Estimated by a model fitted to DFT

According to ML-predicted r²SCAN+rVV10, P42/mnm MoO2(001) on Pm-3m TbZn(110) has a work per unit area to separate the interface into two free surfaces of 3.18 J/m2.
According to ML-predicted r²SCAN+rVV10, a film of tetragonal CoPt (100) on Mn5Si3-type Ti$_5$Si$_3$ (0001) has a work per unit area to separate the interface into two free surfaces of 4.86 J/m2.
According to ML-predicted r²SCAN+rVV10, a film of tetragonal SrGa$_4$ (112) on B1 TbTe (100) has a work per unit area to separate the interface into two free surfaces of 1.07 J/m2.
At the ML-predicted r²SCAN+rVV10 level, a film of monoclinic CuAl (001) on tetragonal InGaP$_2$ (001) [zincblende (100)] (remark: this method failed a lab check: work of separation) shows a work per unit area to separate the interface into two free surfaces of 1.72 J/m2.
At the ML-predicted r²SCAN+rVV10 level, C2/m Ni3Sn4(001) on I4/mmm MoSi2(001) shows a work per unit area to separate the interface into two free surfaces of 2.29 J/m2.
According to ML-predicted r²SCAN+rVV10, I41md TaAs(101) on Im-3m Ta(100) has a work per unit area to separate the interface into two free surfaces of 4.41 J/m2.
At the ML-predicted r²SCAN+rVV10 level, a film of tetragonal Ti$_5$Te$_4$ (100) on P-Ti$_3$AlC (110) shows a work per unit area to separate the interface into two free surfaces of 1.99 J/m2.
According to ML-predicted r²SCAN+rVV10, a film of CrSi2-type TaGe$_2$ (10$\bar{1}$0) on cubic Co$_2$MnSi (110) has a work per unit area to separate the interface into two free surfaces of 3.27 J/m2.
At the ML-predicted r²SCAN+rVV10 level, a film of monoclinic LuNbO$_4$ (110) on trigonal Nd$_2$O$_2$Se (01$\bar{1}$1) shows a work per unit area to separate the interface into two free surfaces of 1.11 J/m2.
At the ML-predicted r²SCAN+rVV10 level, I4/mcm Hf2Ge(101) on I4/m Nb4N5(100) shows a work per unit area to separate the interface into two free surfaces of 3.18 J/m2.
According to ML-predicted r²SCAN+rVV10, a film of hexagonal AlN (10$\bar{1}$0) on rhombohedral CuGaO$_2$ (01$\bar{1}$2) has a work per unit area to separate the interface into two free surfaces of 1.49 J/m2.
At the ML-predicted r²SCAN+rVV10 level, C2/m Hf2Te(100) on Cmcm Pd3Te2(021) shows a work per unit area to separate the interface into two free surfaces of 1.98 J/m2.
According to ML-predicted r²SCAN+rVV10, P4/mmm FePt(001) on I4/mcm Ba3TiS5(001) (remark: this method failed a lab check: work of separation) has a work per unit area to separate the interface into two free surfaces of 1.06 J/m2.
According to ML-predicted r²SCAN+rVV10, P63/mmc Zr(0001) on P6/mmm SrAg5(11-21) has a work per unit area to separate the interface into two free surfaces of 2.47 J/m2.
According to ML-predicted r²SCAN+rVV10, a film of cubic Rb$_2$SnCl$_6$ (110) on orthorhombic Sb$_2$Se$_3$ (100) has a work per unit area to separate the interface into two free surfaces of 0.19 J/m2.
At the ML-predicted r²SCAN+rVV10 level, a film of cubic La (100) on pyrite-type PdAs$_2$ (100) shows a work per unit area to separate the interface into two free surfaces of 2.78 J/m2.